Machine-learning estimates, not calculations

According to ML-r2SCAN+rVV10, KLuS2(10-14) [R-3m] on top of AlInAs2(100) [P-4m2] [zincblende (110)] has a work of separation of 0.61 J/m².
According to ML-r2SCAN+rVV10, CdSnAs2(100) [I-42d] on top of ZnAl2Te4(100) [I-4] has a work of separation of 1.26 J/m².
At the ML-r2SCAN+rVV10 level, Mo3B2(110) [P4/mbm] on top of Ni3Si(110) [Pm-3m] shows a work of separation of 5.48 J/m².
According to ML-r2SCAN+rVV10, Ti(10-11) [P6_3/mmc] on top of Ti2GaN(0001) [P6_3/mmc] has a work of separation of 4.55 J/m².
According to ML-r2SCAN+rVV10, RbI(110) [Fm-3m] on top of KBr(110) [Fm-3m] has a work of separation of 0.22 J/m².
At the ML-r2SCAN+rVV10 level, NbRh3(100) [Pm-3m] on top of NiSb2(010) [Pnnm] shows a work of separation of 3.18 J/m².
At the ML-r2SCAN+rVV10 level, TiN(001) on Si-ended CoSi(111) (FeSi structure) (remark: this method has passed no lab check, and failed one on pairs that react) shows a work of separation of 1.88 J/m².
According to ML-r2SCAN+rVV10, P63/mmc Zn(10-10) on P21/m ZrTe3(001) has a work of separation of 0.59 J/m².
According to ML-r2SCAN+rVV10, Ru(0001) [P6_3/mmc] on top of NbAs(103) [I4_1md] has a work of separation of 3.49 J/m².
At the ML-r2SCAN+rVV10 level, TiGa3(112) [I4/mmm] on top of ZrO2(001) [P4_2/nmc] (remark: this method failed a lab check: work of separation) shows a work of separation of 1.47 J/m².
At the ML-r2SCAN+rVV10 level, TaSi2(10-10) [P6_422] on top of LuNbO4(22-1) [C2/c] (remark: this method failed a lab check: work of separation) shows a work of separation of 1.6 J/m².
At the ML-r2SCAN+rVV10 level, NbTe2(10-1) [C2/m] on top of SrWO4(112) [I4_1/a] (remark: this method failed a lab check: work of separation) shows a work of separation of 0.36 J/m².
At the ML-r2SCAN+rVV10 level, LaAsTe(001) [Pnma] on top of AlSb(111)B [F-43m] shows a work of separation of 1.19 J/m².
According to ML-r2SCAN+rVV10, PtSn2(110) [Fm-3m] on top of In(110) [I4/mmm] has a work of separation of 1.2 J/m².
According to ML-r2SCAN+rVV10, Cmcm ScSi(111) on P63/mmc Os(10-11) has a work of separation of 5.16 J/m².
According to ML-r2SCAN+rVV10, Mg(0001) on N-ended TaN(0001) (tungsten carbide structure) (remark: this method has passed no lab check, and failed one on pairs that react) has a work of separation of 4.37 J/m².
At the ML-r2SCAN+rVV10 level, Ba2ZnSb2(010) [Ibam] on top of Cs2SnCl6(100) [Fm-3m] shows a work of separation of 0.26 J/m².
According to ML-r2SCAN+rVV10, Fm-3m Pb(111) on P63/mmc BaAgSb(0001) (remark: this method failed a lab check: work of separation) has a work of separation of 0.76 J/m².
According to ML-r2SCAN+rVV10, Tl(10-10) [P6_3/mmc] on top of Hf2Ge(101) [I4/mcm] has a work of separation of 1.65 J/m².
At the ML-r2SCAN+rVV10 level, Im-3m W(110) on Fm-3m BaO(100) (remark: this method failed a lab check: work of separation) shows a work of separation of 1.19 J/m².
According to ML-r2SCAN+rVV10, Sb2Te(0001) [P-3m1] on top of NbAs(103) [I4_1md] has a work of separation of 0.87 J/m².
At the ML-r2SCAN+rVV10 level, Ni3B(001) [Pnma] on top of MoO2(100) [P4_2/mnm] shows a work of separation of 2 J/m².
According to ML-r2SCAN+rVV10, Y5Ge3(10-10) [P6_3/mcm] on top of Cu(100) [Fm-3m] has a work of separation of 2.78 J/m².
At the ML-r2SCAN+rVV10 level, Bi2O2Se(101) [I4/mmm] on top of GeTe(111) [Fm-3m] shows a work of separation of 0.45 J/m².